Calculated results with some random noise added

ferroelectric orthorhombic hafnium dioxide, Y–Ta complex ($\mathrm{Y_{Hf}}$–$\mathrm{Ta_{Hf}}$) by approximate HSE06 (remark: some electrons of Ta_Hf–Y_Hf(-6) may be the host's own; Ta_Hf–Y_Hf(-6) may not be converged; some electrons of Ta_Hf(-5) may be the host's own; Ta_Hf(-5) may not be converged) → E$_{b}$ (positive means attraction) for Fermi level at the conduction band minimum -0.53 eV
ordered Hf$_{0.5}$Zr$_{0.5}$O$_{2}$ in Pc, Y–F complex ($\mathrm{Y_{Zr}}$–$\mathrm{F_{O}}$), an ordered alloy by approximate HSE06 → E$_{b}$ (positive means attraction) for neutral pair from neutral constituents 5.32 eV
monoclinic zirconium oxide, Y–Si complex ($\mathrm{Y_{Zr}}$–$\mathrm{Si_{Zr}}$) by approximate HSE06 → E$_{b}$ (positive means attraction) for $\mathrm{Si_{Zr}}^{•}$ + $\mathrm{Y_{Zr}}$′ ⇌ ($\mathrm{Si_{Zr}}$–$\mathrm{Y_{Zr}}$)$^{×}$ 0.71 eV
sinoite (disilicon dinitride oxide), vacancy–F complex ($\mathrm{V_{Si}}$–$\mathrm{F_{O}}$) by approximate HSE06 (remark: the host may rearrange around F_O–v_Si(0); v_Si can rearrange into a lower defect) → E$_{b}$ (positive means attraction) for $\mathrm{F_{O}}^{•}$ + $\mathrm{V_{Si}}$′ ⇌ ($\mathrm{F_{O}}$–$\mathrm{V_{Si}}$)$^{×}$ 3.8 eV
zinc blende gallium(III) arsenide, Sn–O complex ($\mathrm{Sn_{Ga}}$–$\mathrm{O_{As}}$) by approximate HSE06 → E$_{b}$ (positive means attraction) for neutral pair from neutral constituents 1.59 eV
diamond-cubic germanium in Fd$\bar{3}$m, As–As complex ($\mathrm{As_{Ge}}$–$\mathrm{As_{Ge}}$) by approximate HSE06 → E$_{b}$ (positive means attraction) for $\mathrm{As_{Ge}}^{•}$ + $\mathrm{As_{Ge}}^{•}$ ⇌ ($\mathrm{As_{Ge}}$–$\mathrm{As_{Ge}}$)$^{••}$ -0.42 eV
wurtzite aluminium nitride in P6$_{3}$mc, Ga–B complex ($\mathrm{Ga_{Al}}$–$\mathrm{B_{Al}}$) by approximate HSE06 → E$_{b}$ (positive means attraction) for $\mathrm{B_{Al}}^{×}$ + $\mathrm{Ga_{Al}}^{×}$ ⇌ ($\mathrm{B_{Al}}$–$\mathrm{Ga_{Al}}$)$^{×}$ -0.03 eV
4H-carborundum, F–F complex ($\mathrm{F_{i}}$–$\mathrm{F_{C}}$) by approximate HSE06 → E$_{b}$ (positive means attraction) for Fermi level at the conduction band minimum 1.58 eV
3C-gallium(III) phosphide, H–Si complex ($\mathrm{H_{i}}$–$\mathrm{Si_{Ga}}$) by approximate HSE06 → E$_{b}$ (positive means attraction) for $\mathrm{Si_{Ga}}^{•}$ + $\mathrm{H_{i}}$′ ⇌ ($\mathrm{Si_{Ga}}$–$\mathrm{H_{i}}$)$^{×}$ 1.53 eV
InGaZnO4 in P2/m, Li on Zn's site next to Li on Zn's site, an ordered alloy by approximate HSE06 → E$_{b}$ (positive means attraction) for Fermi level at the conduction band minimum -0.35 eV
C-type scandium(III) oxide, H–vacancy complex ($\mathrm{H_{i}}$–$\mathrm{V_{O}}$) by approximate HSE06 → E$_{b}$ (positive means attraction) for $\mathrm{V_{O}}^{••}$ + $\mathrm{H_{i}}^{•}$ ⇌ ($\mathrm{V_{O}}$–$\mathrm{H_{i}}$)$^{•••}$ -0.27 eV
cubic yttrium(III) oxide, Si–N complex ($\mathrm{Si_{Y}}$–$\mathrm{N_{O}}$) by approximate HSE06 → E$_{b}$ (positive means attraction) for $\mathrm{N_{O}}^{••}$ + $\mathrm{Si_{Y}}^{•}$ ⇌ ($\mathrm{N_{O}}$–$\mathrm{Si_{Y}}$)$^{•••}$ 1.22 eV
wurtzite gallium(III) nitride, Ge–Cd complex ($\mathrm{Ge_{Ga}}$–$\mathrm{Cd_{Ga}}$) by approximate HSE06 → E$_{b}$ (positive means attraction) for $\mathrm{Cd_{Ga}}$′ + $\mathrm{Ge_{Ga}}^{•}$ ⇌ ($\mathrm{Cd_{Ga}}$–$\mathrm{Ge_{Ga}}$)$^{×}$ 0.63 eV
rock salt magnesia, vacancy–Sc complex ($\mathrm{V_{Mg}}$–$\mathrm{Sc_{Mg}}$) by approximate HSE06 → E$_{b}$ (positive means attraction) for $\mathrm{Sc_{Mg}}^{•}$ + $\mathrm{V_{Mg}}^{×}$ ⇌ ($\mathrm{Sc_{Mg}}$–$\mathrm{V_{Mg}}$)$^{•}$ -0.09 eV
2H-molybdenum(IV) sulfide in P6$_{3}$/mmc, Ti–F complex ($\mathrm{Ti_{Mo}}$–$\mathrm{F_{S}}$) by approximate HSE06 → E$_{b}$ (positive means attraction) for $\mathrm{F_{S}}^{×}$ + $\mathrm{Ti_{Mo}}$′ ⇌ ($\mathrm{F_{S}}$–$\mathrm{Ti_{Mo}}$)′ 1.62 eV
alpha-aluminium oxide in R$\bar{3}$c, C–C complex ($\mathrm{C_{O}}$–$\mathrm{C_{Al}}$) by approximate HSE06 (remark: a level of C_Al–C_O may be missing) → E$_{b}$ (positive means attraction) for $\mathrm{C_{Al}}^{×}$ + $\mathrm{C_{O}}$′ ⇌ ($\mathrm{C_{Al}}$–$\mathrm{C_{O}}$)′ 5.2 eV
beta-gallia, Fe–F complex ($\mathrm{Fe_{Ga}}$–$\mathrm{F_{O}}$) by approximate HSE06 → E$_{b}$ (positive means attraction) for Fermi level at the host's own trapped hole's level -0.23 eV
low quartz (silicon dioxide), K–C complex ($\mathrm{K_{i}}$–$\mathrm{C_{O}}$) by approximate HSE06 → E$_{b}$ (positive means attraction) for $\mathrm{C_{O}}$′ + $\mathrm{K_{i}}^{•}$ ⇌ ($\mathrm{C_{O}}$–$\mathrm{K_{i}}$)$^{×}$ 2.14 eV
zinc blende Si$_{0.5}$Ge$_{0.5}$ in F$\bar{4}$3m, C–B complex ($\mathrm{C_{Si}}$–$\mathrm{B_{Si}}$), an ordered alloy by approximate HSE06 (remark: B_Si–C_Si(-1) can rearrange into a lower defect; B_Si(-1) can rearrange into a lower defect; C_Si(0) can rearrange into a lower defect) → E$_{b}$ (positive means attraction) for Fermi level at the conduction band minimum -0.27 eV
diamond (carbon), Ge-vacancy complex ($\mathrm{V_{C}}$–$\mathrm{Ge_{C}}$) by approximate HSE06 → E$_{b}$ (positive means attraction) for $\mathrm{Ge_{C}}^{×}$ + $\mathrm{V_{C}}$′′ ⇌ ($\mathrm{Ge_{C}}$–$\mathrm{V_{C}}$)′′ 7.99 eV
zircon-type ZrSiO$_{4}$, vacancy–La complex ($\mathrm{V_{O}}$–$\mathrm{La_{Zr}}$) by approximate HSE06 → E$_{b}$ (positive means attraction) for $\mathrm{La_{Zr}}^{×}$ + $\mathrm{V_{O}}^{••}$ ⇌ ($\mathrm{La_{Zr}}$–$\mathrm{V_{O}}$)$^{••}$ 1.16 eV
cubic indium sesquioxide, Ga–Al complex ($\mathrm{Ga_{In}}$–$\mathrm{Al_{In}}$) by approximate HSE06 → E$_{b}$ (positive means attraction) for neutral pair from neutral constituents -0.17 eV
wurtzite zinc(II) oxide in P6$_{3}$mc, Al–Ag complex ($\mathrm{Al_{Zn}}$–$\mathrm{Ag_{Zn}}$) by approximate HSE06 → E$_{b}$ (positive means attraction) for $\mathrm{Ag_{Zn}}^{×}$ + $\mathrm{Al_{Zn}}^{•}$ ⇌ ($\mathrm{Ag_{Zn}}$–$\mathrm{Al_{Zn}}$)$^{•}$ 0.17 eV
elemental silicon-I, In–Ga complex ($\mathrm{In_{Si}}$–$\mathrm{Ga_{Si}}$) by approximate HSE06 → E$_{b}$ (positive means attraction) for $\mathrm{Ga_{Si}}$′ + $\mathrm{In_{Si}}^{×}$ ⇌ ($\mathrm{Ga_{Si}}$–$\mathrm{In_{Si}}$)′ 0.21 eV
h-boron nitride, N–C complex ($\mathrm{N_{B}}$–$\mathrm{C_{B}}$) by approximate HSE06 → E$_{b}$ (positive means attraction) for neutral pair from neutral constituents 1.22 eV